Rough figures, taken from calculations and perturbed at random.

For reference, the approximate r²SCAN ΔE_seg (bulk Si → interface) for interstitial oxygen at the interface of Si₀.₇₅Ge₀.₂₅ grown on (001)-oriented silicon (impurity sheet density 0.84×10¹⁴ cm⁻²) (remark: the alloy is an ordered stand-in; a nearly equal site gives another shift) is 0.02 eV.
For magnesium substituted for germanium or silicon at the interface of Si₀.₅Ge₀.₅ grown on Si(110) (impurity sheet density 1.19×10¹⁴ cm⁻²) (remark: another sort of site lies lower; the alloy is an ordered stand-in), approximate HSE06 gives the energy to transfer the dopant from the Si₀.₅Ge₀.₅ interior to the interface as 0.04 eV.
In approximate r²SCAN, the energy to transfer the dopant from the In₀.₅Ga₀.₅As interior to the interface associated with S substituting for As at the In₀.₅Al₀.₅As/In₀.₅Ga₀.₅As(001) heterointerface (impurity sheet density 1.44×10¹⁴ cm⁻²) is 0.0 eV.
Checked the approximate HSE06 ΔE_seg (bulk Ge → interface) for interstitial copper at the interface of germanium grown on (110)-oriented silicon (impurity sheet density 1.59×10¹⁴ cm⁻²) (remark: another sort of site lies lower) and got -0.28 eV.
Entry for Mg substituting for Al or Ga at the Al₀.₅Ga₀.₅As/GaAs(001) interface (impurity sheet density 1.56×10¹⁴ cm⁻²): approximate r²SCAN energy to transfer the dopant from the GaAs interior to the interface = about 0.0 eV.
The approximate HSE06 prediction for the energy to transfer the dopant from the GaAs interior to the interface of Al in place of Ga or In at the interface of In0.25Ga0.75As on GaAs(001) (1.56×10¹⁴ per cm²) is about -0.02 eV.
The approximate HSE06 value of the energy to transfer the dopant from the Si₀.₅Ge₀.₅ interior to the interface for carbon substituted for germanium or silicon at the interface of Si₀.₅Ge₀.₅ grown on Si(110) (impurity sheet density 1.19×10¹⁴ cm⁻²) (remark: the alloy is an ordered stand-in) is -0.10 eV.
For carbon substituted for germanium or silicon at the interface of Si₀.₇₅Ge₀.₂₅ grown on Si(110) (impurity sheet density 1.19×10¹⁴ cm⁻²) (remark: the alloy is an ordered stand-in), we find the approximate r²SCAN ΔE_seg (bulk Si → interface) to be about -0.05 eV.
For the energy to transfer the dopant from the In₀.₅Ga₀.₅As interior to the interface for C substituting for As or P at the In₀.₅Ga₀.₅As/InP(001) interface (impurity sheet density 1.43×10¹⁴ cm⁻²), the approximate r²SCAN value is about 0.17 eV.
The short answer is that the approximate HSE06 ΔE_seg (bulk Si → interface) for interstitial lithium at the interface of Si₀.₇₅Ge₀.₂₅ grown on (110)-oriented silicon (impurity sheet density 1.19×10¹⁴ cm⁻²) (remark: the alloy is an ordered stand-in) is -0.1 eV.
Modelling In substituting for Al or Ga at the AlN/GaN(0001) interface (impurity sheet density 0.71×10¹⁴ cm⁻²) with approximate r²SCAN, one finds that the energy to transfer the dopant from the GaN interior to the interface is -0.20 eV.
Here the energy to transfer the dopant from the Si₀.₅Ge₀.₅ interior to the interface for interstitial sodium at the interface of Si₀.₅Ge₀.₅ grown on (001)-oriented silicon (impurity sheet density 1.69×10¹⁴ cm⁻²) (remark: the alloy is an ordered stand-in) is given by approximate HSE06 as 0.0 eV.
At the approximate HSE06 level, the ΔE_seg (bulk Si → interface) for indium substituted for germanium or silicon at the interface of Ge grown on Si(111) (impurity sheet density 1.95×10¹⁴ cm⁻²) is -0.46 eV.
Note that the approximate HSE06 energy to transfer the dopant from the GaN interior to the interface for Cu_i at the In₀.₂₅Ga₀.₇₅N/GaN(0001) heterointerface (impurity sheet density 2.85×10¹⁴ cm⁻²) is -0.5 eV.
